ML-r2SCAN+rVV10 gives non-crystalline TiZrMgHfO$_{x}$ (Ti:Zr:Mg:Hf = 39:30:24:7) (remark: a learned potential made the glass) a density of 4.78 g/cm^3. ML-r2SCAN+rVV10 predicts that non-crystalline silicon titanium aluminum oxide (Ti/(Si+Ti+Al) = 0.1, Al/(Si+Ti+Al) = 0.1) (remark: a learned potential made the glass) has a density of 2.34 g/cm^3. ML-r2SCAN+rVV10 predicts that non-crystalline SrGeSiO$_{x}$ (Sr:Ge:Si = 65:21:14) (remark: a learned potential made the glass) has a density of 4.34 g/cm^3. ML-r2SCAN+rVV10 predicts that amorphous Ti49La29Si22 oxide (remark: a learned potential made the glass) has a density of 4.43 g/cm^3. ML-r2SCAN+rVV10 predicts that non-crystalline HfAlNbO$_{x}$ (Hf:Al:Nb = 68:29:3) (remark: a learned potential made the glass) has a density of 7.94 g/cm^3. ML-r2SCAN+rVV10 gives non-crystalline LaHfYGeO$_{x}$ (La:Hf:Y:Ge = 40:30:21:9) (remark: a learned potential made the glass) a density of 6.80 g/cm^3. ML-r2SCAN+rVV10 gives non-crystalline TaSiNaO$_{x}$ (Ta:Si:Na = 48:46:6) (remark: a learned potential made the glass) a density of 4.94 g/cm^3. ML-r2SCAN+rVV10 predicts that non-crystalline Ag–Ga–Si–As (37 at.% Ag, 16 at.% Ga, 8 at.% Si and 39 at.% As) (remark: a learned potential made the glass) has a density of 6.79 g/cm^3. ML-r2SCAN meta-GGA gives non-crystalline MoN (atomic ratio Mo:N = 25:75) (remark: a learned potential made the glass) a density of 5.36 g/cm^3. ML-r2SCAN+rVV10 predicts that amorphous Ge27Ga10Se63 (remark: a learned potential made the glass) has a density of 4.40 g/cm^3. ML-r2SCAN+rVV10 predicts that amorphous Si48Y31Al21 oxynitride with 38% N (remark: a learned potential made the glass) has a density of 3.72 g/cm^3. ML-r2SCAN+rVV10 gives amorphous Ge47Zr20Sn18Co15 oxide (remark: a learned potential made the glass) a density of 5.01 g/cm^3. ML-r2SCAN+rVV10 gives amorphous S27Te73 (remark: a learned potential made the glass) a density of 5.06 g/cm^3. ML-r2SCAN+rVV10 predicts that amorphous Ge<sub>0.67</sub>Al<sub>0.22</sub>Ta<sub>0.11</sub>O<sub>x</sub> (remark: a learned potential made the glass) has a density of 4.12 g/cm^3. ML-r2SCAN+rVV10 predicts that amorphous Si52Al31Ge17 oxide (remark: a learned potential made the glass) has a density of 2.68 g/cm^3. ML-r2SCAN+rVV10 gives non-crystalline HfGeTaO$_{x}$ (Hf:Ge:Ta = 46:31:23) (remark: a learned potential made the glass) a density of 7.26 g/cm^3. ML-r2SCAN meta-GGA gives non-crystalline Fe–B (57 at.% Fe and 43 at.% B) (remark: a learned potential made the glass) a density of 6.83 g/cm^3. ML-r2SCAN+rVV10 gives non-crystalline Sn-In-Ga-O (cation ratio Sn:In:Ga = 70:15:15) (remark: a learned potential made the glass) a density of 6.50 g/cm^3. ML-r2SCAN+rVV10 predicts that amorphous Si55Y35Zr10 oxide (remark: a learned potential made the glass) has a density of 3.74 g/cm^3. ML-r2SCAN meta-GGA gives a-Co–Fe–B (62 at.% Co, 13 at.% Fe and 25 at.% B) (remark: a learned potential made the glass) a density of 8.07 g/cm^3. ML-r2SCAN+rVV10 gives non-crystalline LaGaNaO$_{x}$ (La:Ga:Na = 47:39:14) (remark: a learned potential made the glass) a density of 5.50 g/cm^3. ML-r2SCAN meta-GGA predicts that non-crystalline Ga–P–N (10 at.% Ga, 17 at.% P and 73 at.% N) (remark: a learned potential made the glass) has a density of 3.55 g/cm^3. ML-r2SCAN+rVV10 predicts that non-crystalline TiLaNbZrO$_{x}$ (Ti:La:Nb:Zr = 59:17:16:8) (remark: a learned potential made the glass) has a density of 4.71 g/cm^3. ML-r2SCAN+rVV10 predicts that amorphous Ge16Sb9Te69Se6 (remark: a learned potential made the glass) has a density of 5.50 g/cm^3. ML-r2SCAN+rVV10 gives amorphous B44Si42Zr14 oxynitride with 20% N (remark: a learned potential made the glass) a density of 2.65 g/cm^3. ML-r2SCAN+rVV10 gives amorphous Al59K17Ba12Si12 oxide (remark: a learned potential made the glass) a density of 3.03 g/cm^3. ML-r2SCAN+rVV10 gives non-crystalline Nb-Al-Sc-O-N (cation ratio Nb:Al:Sc = 83:12:5, N/(N+O) = 0.5) (remark: a learned potential made the glass) a density of 4.91 g/cm^3. ML-r2SCAN+rVV10 gives non-crystalline Sb–Te–S (52 at.% Sb, 17 at.% Te and 31 at.% S) (remark: a learned potential made the glass) a density of 5.13 g/cm^3. ML-r2SCAN meta-GGA gives amorphous Zr57Co25La18 (remark: a learned potential made the glass) a density of 6.86 g/cm^3. ML-r2SCAN+rVV10 gives amorphous Ta56Ge30Pb14 oxide (remark: a learned potential made the glass) a density of 6.69 g/cm^3. ML-r2SCAN+rVV10 predicts that non-crystalline tin silicon oxide (Sn$_{0.87}$Si$_{0.13}$O$_{2}$) (remark: a learned potential made the glass) has a density of 6.01 g/cm^3. ML-r2SCAN+rVV10 gives non-crystalline In–Ge–Sb–Se (14 at.% In, 14 at.% Ge, 30 at.% Sb and 42 at.% Se) (remark: a learned potential made the glass) a density of 5.51 g/cm^3.